Estimated by a model fitted to DFT

{"formula": "wurtzite AlN", "case": "As on N's site next to Mg on Al's site", "xc": "ML-estimated HSE06", "remark": "shallow levels aren't counted", "ε(0/-1) above the valence band maximum [eV]": 2.27}
{"formula": "InGaZnO4", "sg": "P2/m", "case": "As on interstitial sites in the +5 charge state, ordered crystalline", "xc": "surrogate HSE06", "migration barrier [eV]": 1.92}
{"formula": "α-Al2O3", "sg": "R-3c", "case": "As_Al-Ni_i complex", "xc": "ML-predicted HSE06", "fixed-charge binding energy for As_Al(+1) + Ni_i(+1) → As_Al–Ni_i(+2) [eV]": 0.37}
{"formula": "Cu2O", "case": "mobile interstitial Ta in charge state +5, cuprite", "xc": "ML-r2SCAN", "migration barrier [eV]": 1.24}
{"formula": "hexagonal La2O3", "sg": "P-3m1", "case": "Al substituting for La with K at an interstitial site as its nearest neighbour", "xc": "ML-estimated HSE06", "binding energy associated with Al_La(-1) + K_i(0) → Al_La–K_i(-1) [eV]": 0.62}
{"formula": "β-Si3N4", "case": "C atom at an interstitial site beside Sr replacing a Si atom", "xc": "ML-estimated HSE06", "complex binding energy for total charge -4 [eV]": -1.21}
{"formula": "silicon", "case": "Cl_i defect in the first coordination shell of one Al atom in place of a host Si atom", "xc": "estimated HSE06", "binding energy, neutral complex from neutral partners [eV]": 2.07}
{"formula": "BeO", "case": "mobile interstitial In, q = +3, wurtzite", "xc": "ML-predicted r2SCAN", "rate-limiting migration barrier [eV]": 1.73}
{"formula": "Hf0.5Zr0.5O2 in hafnia's polar orthorhombic form, with Hf and Zr in alternate (001) planes", "case": "nearest-neighbor pair of substitutional sodium on the zirconium sublattice and boron at a hafnium site", "xc": "ML-predicted HSE06", "binding energy with the Fermi level at the host's own trapped hole's level [eV]": 0.85}
{"formula": "rock-salt MgO", "case": "one Li atom in place of a host Mg atom paired with Fe at an interstitial site at nearest-neighbour distance", "xc": "ML-estimated HSE06", "pair binding energy (Li_Mg(-1) + Fe_i(+3) → Li_Mg–Fe_i(+2)) [eV]": 1.95}
{"formula": "3C-SiC", "case": "nearest-neighbor pair of an extra, interstitial cobalt atom and substitutional germanium on the carbon sublattice", "xc": "ML-HSE06", "charge-conserving binding energy for Ge_C(0) + Co_i(+1) → Ge_C–Co_i(+1) [eV]": 0.17}
{"formula": "zinc-blende ZnTe", "case": "nearest-neighbor pair of N substituting for Te and substitutional C on the Te sublattice", "xc": "estimated HSE06", "binding energy (Fermi level at the conduction band's bottom) [eV]": -0.51}
{"formula": "GaSb", "sg": "F-43m", "case": "+1 state of interstitially diffusing Au, zinc-blende", "xc": "ML-HSE06", "long-range migration barrier [eV]": 0.31}
{"formula": "rhombohedral LaAlO3", "case": "nearest-neighbor pair of an extra, interstitial copper atom and interstitial copper", "xc": "estimated HSE06", "binding energy (Fermi level at the valence band's top) [eV]": -1.19}
{"formula": "CuAu-type InGaAs2", "case": "complex of the W-on-In substitution and one Mg atom in place of a host In atom at nearest-neighbour separation, an ordered alloy", "xc": "estimated HSE06", "binding energy (positive if they attract) (between neutral defects) [eV]": 0.89}
{"formula": "antiferrodistortive SrTiO3", "case": "nearest-neighbour configuration of the Cd_Sr substitutional defect and P on the Sr sublattice", "xc": "ML-predicted HSE06", "remark": "shallow levels aren't counted", "thermodynamic charge transition level (+1/-1) from the valence band [eV]": 3.12}
{"formula": "litharge-type SnO", "case": "Ag atom occupying a Sn site paired with substitutional Al on the Sn sublattice", "xc": "estimated HSE06", "remark": "shallow levels aren't counted", "position of the -1/-2 level above the VBM [eV]": 0.57}
{"formula": "Ga2O3", "case": "Sb(Ga) diffusing via V(Ga) [-3], β-phase", "xc": "ML-predicted HSE06", "migration barrier [eV]": 2.63}
{"formula": "ZB GaAs", "case": "interstitial C directly beside one Li atom in an interstitial position", "xc": "ML-estimated HSE06", "remark": "shallow levels aren't counted", "position of the +1/0 level above the VBM [eV]": 0.74}
{"formula": "α-quartz SiO2", "sg": "P3221", "case": "P on O's site next to interstitial vanadium (V, which isn't a vacancy)", "xc": "ML-predicted HSE", "association energy (P_O[0] + vanadium_i[+1] -> (P_O-vanadium_i)[+1], > 0 is attractive) [eV]": 2.68}
{"formula": "monoclinic HfO2", "sg": "P21/c", "case": "Sn substituting for Hf adjacent to a single P atom replacing Hf", "xc": "ML-predicted HSE06", "charge-conserving binding energy for P_Hf(-1) + Sn_Hf(0) → P_Hf–Sn_Hf(-1) [eV]": 0.27}
{"formula": "bulk hexagonal BN", "case": "first-neighbour pair formed by a single Ga atom replacing B and F occupying one N site", "xc": "ML-estimated HSE06", "energy lowering upon pairing, F_N(0) + Ga_B(-1) → F_N–Ga_B(-1) [eV]": 3.29}
{"formula": "diamond", "case": "Y interstitial [+1]", "xc": "estimated r2SCAN", "migration enthalpy [eV]": 2.86}
{"formula": "fluorite CeO2", "case": "Sn at a site normally held by Ce and the Si_Ce substitutional defect on neighbouring sites", "xc": "ML-estimated HSE06", "remark": "shallow levels aren't counted", "energy of the 0/-1 transition above the valence band top [eV]": 3.24}
{"formula": "wurtzite ZnO", "sg": "P63mc", "case": "complex of boron on the zinc site and beryllium in place of one zinc atom", "xc": "surrogate HSE06", "neutral binding energy [eV]": 0.03}
{"formula": "diamond-cubic Ge", "case": "Sb occupying one Ge site immediately neighbouring N at an interstitial site", "xc": "estimated HSE06", "energy released by the reaction Sb_Ge(+1) + N_i(-1) → Sb_Ge–N_i(0) [eV]": 0.57}
{"formula": "bixbyite Y2O3", "case": "-2 state of substitutional Si on the O sublattice diffusing with a O vacancy", "xc": "ML-r2SCAN", "long-range migration barrier [eV]": 3.13}
{"formula": "monoclinic ZrO2", "sg": "P21/c", "case": "Ga on O's site next to interstitial Li", "xc": "ML-estimated HSE06", "remark": "shallow levels aren't counted", "+1/0 level, VBM-referenced [eV]": 2.93}
{"formula": "rutile SnO2", "case": "As_Sn-Mn_i complex", "xc": "ML-predicted HSE06", "remark": "shallow levels aren't counted", "thermodynamic charge transition level (+5/+4) from the valence band [eV]": 0.29}
{"formula": "Si2N2O", "sg": "Cmc21", "case": "Ga migration by the interstitial mechanism, orthorhombic, charge -1", "xc": "surrogate r2SCAN", "energy barrier for diffusion (excluding formation) [eV]": 0.77}
{"formula": "bixbyite Sc2O3", "case": "F_O substitution beside Cl replacing an O atom", "xc": "ML-HSE06", "E_B (neutral) [eV]": 0.61}
{"formula": "ZnSe", "sg": "F-43m", "case": "interstitial As diffusion, zinc-blende, charge -1", "xc": "ML-estimated HSE06", "migration enthalpy [eV]": 0.74}